Output of a DFT surrogate for materials that may not exist:

We ran ML-r2SCAN+rVV10 on Pb (001) on top of BaWO4 (101) (remark: this method failed a lab check) and found that its interface separation energy is 0.3 J/m².

We ran ML-r2SCAN+rVV10 on Hf (0001) on top of MoSi2 (001) (remark: this method failed a lab check) and found that its interface separation energy is 4.4 J/m².

We ran ML-r2SCAN+rVV10 on In (101) on top of Bi2O3 (010) (remark: this method failed a lab check) and found that its interface separation energy is 0.5 J/m².

We ran ML-r2SCAN+rVV10 on Sc (0001) on top of CdF2 (111) (remark: this method failed a lab check) and found that its interface separation energy is 3.5 J/m².